1. amorphous silicon yttrium oxynitride (Y/(Si+Y) = 0.48, N/(N+O) = 0.24): ML-HSE06 (remark: a learned potential made the glass) predicted band gap (tail states included) 4.54 eV
2. Zr3Ru2PdGa3 [R-3m]: ML-r2SCAN predicted electronic band gap 0.00 eV
3. Si8H6O2 [P21/c]: ML-r2SCAN+rVV10 predicted electronic band gap 2.24 eV
4. SrVGePO8 [C2/c]: ML-r2SCAN hole effective mass mh* 4.3 m_0
5. lithium triniobate (LiNb3O8) [Cmcm], In_Li: ML-HSE06 (remark: further charges may be stable) (+/0) CTL above the VBM 4.06 eV
6. SrY4Pt [Pmma]: ML-r2SCAN Drude plasma energy ħΩ_p 1.71 eV
7. AcTeH [Pmmn]: ML-HSE06 predicted electronic band gap 2.25 eV
8. Li2Zr6O13 [C2/m], v_Li, Δμ at the growth limit of lowest defect ΔHf: ML-r2SCAN with HSE06 band edges (remark: further charges may be stable) formation energy for EF in the middle of the band gap 0.53 eV
9. amorphous silicon magnesium oxynitride (Mg/(Si+Mg) = 0.09, N/(N+O) = 0.26): ML-HSE06 (remark: a learned potential made the glass) predicted band gap (tail states included) 4.72 eV
10. Ba2Pt3Al [Pmm2]: ML-r2SCAN Drude plasma energy ħΩ_p 3.56 eV
11. CrSi2N4 [Fd-3m]: ML-HSE06 predicted electronic band gap 2.19 eV
12. NbRh3 in contact with 4H-SiC (000-1): ML-r2SCAN with HSE06 band edges (remark: this method failed a lab check) electron barrier height 1.18 eV
13. Ba8SrMg2 [C2/m], (001) surface: ML-r2SCAN workfunction 2.38 eV
14. Rb2Ga2As2O7 [P-3m1]: ML-r2SCAN εs 6.9
15. amorphous Ti0.81Zn0.19O1.81: ML-r2SCAN+rVV10 (remark: a learned potential made the glass) density (d) 4.18 g/cm³
16. ScNi2 in contact with Si (001), with B segregation: ML-r2SCAN γ_int -0.01 J/m²
17. Ni6Pd8In [Fmmm]: ML-r2SCAN modulus of elasticity in shear 61 GPa
18. Ta4CoSi [P4/mcc]: ML-HSE06 predicted electronic band gap 0.00 eV
19. a-HfO1.45N0.36/ML MoSe2: ML-r2SCAN with hybrid band edges (remark: a learned potential made the glass; this method failed a lab check) conduction band offset (Hf1O1.45N0.36 relative to MoSe2) 1.70 eV
20. NaScSnO4 [Pmc21]: ML-r2SCAN+rVV10 formation energy per atom -2.66 eV per atom
21. TaN (10-10) [P-6m2]/MgSiAs2 (101): ML-r2SCAN+rVV10 (remark: this method failed a lab check) work of separation 0.96 J/m²
22. TiPd2 [I4/mmm], Pd and Ti on each other's sites, charge: 0: ML-r2SCAN close anti-site pair energy 1.29 eV
23. La3MgSiNi15B6 [P1]: ML-r2SCAN, quasi-harmonic to first order mean linear thermal expansion coefficient at room temperature from r2SCAN 10.5 ppm/K
24. Ti3P (111) [Pnma]: ML-PBEsol workfunction 3.58 eV
25. Ba6La2Al4O15 [Cc]: ML-r2SCAN average lattice thermal conductivity κL at room temperature without isotope scattering (Boltzmann transport equation, r2SCAN) 0.97 W/(m K)
26. Cu3Au(111) on CuAlO2(01−12) (delafossite structure): ML-r2SCAN+rVV10 (remark: this method failed a lab check) work of separation 1.08 J/m²
27. Os (0001) in contact with Y2Si2O7 (110) (thortveitite structure): ML-r2SCAN+rVV10 with HSE06 band edges electron barrier height 2.64 eV
28. amorphous Mo66Al34 oxynitride with 55% N: ML-r2SCAN (remark: a learned potential made the glass) static dielectric constant 19.1
29. Zn2MnSe3 [Cc]: ML-r2SCAN+rVV10 modulus of elasticity in shear 23.0 GPa
30. Zn2PN3 [Cmc21], (010) surface, from the bulk band edges: ML-r2SCAN ionization potential (IP) 5.79 eV
31. Sc6Ni5Zn [Cmmm]: ML-r2SCAN modulus of elasticity in shear 47.2 GPa
32. amorphous Ti61Si27Mg12 oxide: ML-r2SCAN (remark: a learned potential made the glass) formation energy -2.93 eV per atom